Machine-learning estimates, not calculations

tetragonal GeO2 (110) with a cubic KCl (110) overlayer | estimated r2SCAN+rVV10 | work of interfacial separation 0.71 J/m2
hexagonal Ti3Se4 (10-10) with a MgCu2-type ScNi2 (110) overlayer | estimated r2SCAN+rVV10 | work of interfacial separation 2.15 J/m2
tetragonal VNi3 (101) with a rhombohedral perovskite LaCuO3 (11-20) overlayer | estimated r2SCAN+rVV10 | work of interfacial separation 4.97 J/m2
rhombohedral CuAlO2 (01-12) with a M-LiTa3O8 (110) overlayer | estimated r2SCAN+rVV10 | work of interfacial separation 0.5 J/m2
face-centered cubic Rh (111) with a tetragonal Hf3Te2 (001) overlayer | estimated r2SCAN+rVV10 | work of interfacial separation 1.55 J/m2
orthorhombic PdF4 (110) with a face-centered cubic Pt (111) overlayer | estimated r2SCAN+rVV10 (remark: this method failed a lab check: work of separation) | work of interfacial separation 1.39 J/m2
Fm-3m Pt(111) on P-31c Ti3O(0001) | estimated r2SCAN+rVV10 | work of interfacial separation 6.57 J/m2
orthorhombic CaTiO3 (001) with a cubic LaRu2 (110) overlayer | estimated r2SCAN+rVV10 (remark: this method failed a lab check: work of separation) | work of interfacial separation 1.91 J/m2
orthorhombic TlAgTe (100) with a cubic Nb3Sn (100) overlayer | estimated r2SCAN+rVV10 (remark: this method failed a lab check: work of separation) | work of interfacial separation 1.87 J/m2
rhombohedral RbHoS2 (10-14) with a hexagonal Zn (0001) overlayer | estimated r2SCAN+rVV10 (remark: this method failed a lab check: work of separation) | work of interfacial separation 0.67 J/m2
Im-3m Na(110) on Pm-3m BaSnO3(100) | estimated r2SCAN+rVV10 (remark: this method failed a lab check: work of separation) | work of interfacial separation 1.84 J/m2
Cmc21 WP2(010) on P6222 NbSi2(10-11) | estimated r2SCAN+rVV10 | work of interfacial separation 2.16 J/m2
cubic CoSi2 (110) with a cubic ScSe (100) overlayer | estimated r2SCAN+rVV10 | work of interfacial separation 2.09 J/m2
cubic SrTe (100) with a cubic MgAu (110) overlayer | estimated r2SCAN+rVV10 (remark: this method failed a lab check: work of separation) | work of interfacial separation 0.85 J/m2
R-3m KErS2(0001) on R-3 CrI3(0001) | estimated r2SCAN+rVV10 | work of interfacial separation 0.26 J/m2
trigonal TiSe2 (0001) with a cubic Fe (110) overlayer | estimated r2SCAN+rVV10 | work of interfacial separation 1.58 J/m2